crystal  space group  case  method  result
La8Si4Pt7F3  Cmcm  -  ML-r2SCAN+rVV10  shear modulus G 37 GPa
orthorhombic K₂Li₃GaO₄ (010) surface  Ibam, #72  from the bulk band edges  ML-r2SCAN meta-GGA  ionization energy 3.4 eV
diamond(100) contacted by Pd₂Ga  -  -  ML-r2SCAN meta-GGA  interfacial energy γ 4.7 J/m2
Ti7N8  P-1  neutral N vacancy, N-rich  ML-r2SCAN meta-GGA  energy of formation 2.9 eV